formula, symmetry, system, method, VBM depth below vacuum [eV]
tetragonal KSr₃La₅O₁₁ (110) surface, P4̄, from the bulk band edges, ML-HSE06 hybrid DFT, 4.7
monoclinic BaTa₂N₄ (112̄) surface, Cc, from the bulk band edges, ML-HSE06 hybrid DFT, 5.5
orthorhombic La₂AgAlS₅ (110) surface, Cmc2₁, from the bulk band edges, ML-r2SCAN meta-GGA, 5.5
Ca2ZnO3, P-3m1, "(11-20) surface, from the bulk band edges", ML-HSE06 hybrid DFT, 5.2
orthorhombic SrMgF₄ (strontium magnesium fluoride), Cmc2₁, "(010)-oriented surface, from the bulk band edges", ML-r2SCAN meta-GGA, 8.9
cubic Ba₂AlTaO₆ (barium aluminum tantalate), Fm3̄m, "(111)-oriented surface, from the bulk band edges", ML-r2SCAN meta-GGA, 4.5
orthorhombic NaFeTiO₄ (100) surface, Pmc2₁, from the bulk band edges, ML-HSE06 hybrid DFT, 6.2
monoclinic Hg₆Se₅S (001) surface, C2/m, from the bulk band edges, ML-HSE06 hybrid DFT, 5.6